Surrogate-model predictions for materials that may not exist (not calculations)

Compound & Theory & Remark & Mass per unit volume [g cm⁻³] \\
\hline
amorphous Sb50Nb37W13 oxide & ML-r2SCAN+rVV10 & a learned potential made the glass & 5.2 \\
amorphous Pb67Cu33 & ML-r2SCAN & a learned potential made the glass & 9.2 \\
29.9P2O5–39HfO2–31.2ZrO2 glass (mol%) & ML-r2SCAN+rVV10 & a learned potential made the glass & 4.8 \\
amorphous Sn62Al33In5 oxide & ML-r2SCAN+rVV10 & a learned potential made the glass & 5.8 \\
amorphous Zr78La22 oxynitride with 20% N & ML-r2SCAN+rVV10 & a learned potential made the glass & 5.7 \\
amorphous Fe71Hf18Zr4Si7 & ML-r2SCAN & a learned potential made the glass & 9.2 \\
85.2B2O3–14.8MgO glass (mol%) & ML-r2SCAN+rVV10 & a learned potential made the glass & 2.0 \\
amorphous Sb22In17Te34Se27 & ML-r2SCAN+rVV10 & a learned potential made the glass & 5.6 \\
70.1TiO2–20.8Ga2O3–9.1Ta2O5 glass (mol%) & ML-r2SCAN+rVV10 & a learned potential made the glass & 5.0 \\
51SiO2–35BaO–14ZnO glass (mol%) & ML-r2SCAN+rVV10 & a learned potential made the glass & 4.0 \\
amorphous P54Al26B20 oxide & ML-r2SCAN+rVV10 & a learned potential made the glass & 2.4 \\
Hf61B23Fe16 glass & ML-r2SCAN & a learned potential made the glass & 12.5 \\
87SnO2–13B2O3 glass (mol%) & ML-r2SCAN+rVV10 & a learned potential made the glass & 5.8 \\
Te0.62La0.38O1.207N0.402 glass & ML-r2SCAN+rVV10 & a learned potential made the glass & 5.7 \\
70WO3–30TiO2 glass (mol%) & ML-r2SCAN+rVV10 & a learned potential made the glass & 5.1 \\
55SiO2–45TiO2 glass (mol%) & ML-r2SCAN+rVV10 & a learned potential made the glass & 2.8 \\